crystal; symmetry; functional; remark; result
monolayer GaSe on Sb(0001); -; ML-r2SCAN+rVV10; -; unrelaxed work of separation 0.22 J/m²
Mn5B2Sb; I4/mcm; ML-r²SCAN; -; energy of formation -0.18 eV per atom
junction between β-(Al0.25Ga0.75)2O3 and β-Al0.25In0.25Ga1.5O3, pseudomorphic on β-Al0.75In0.5Ga0.75O3(010); -; an ML model of a dielectric-dependent hybrid + spin-orbit coupling; this method failed a lab check; hole barrier from the first layer into the second 0.08 eV
RbNdO2; R-3m; ML-r2SCAN and r2SCAN+rVV10; -; static permittivity 16.1